Machine-learning estimates, not calculations

hexagonal Ta₅N₆ (0001)/cubic YRh₂ (111) by ML-estimated r2SCAN+rVV10 -> work of separation 4.5 J/m²
cubic Pd₁₃Te₃ (100)/cubic TaIr₃ (100) by ML-estimated r2SCAN+rVV10 -> work of separation 4.9 J/m²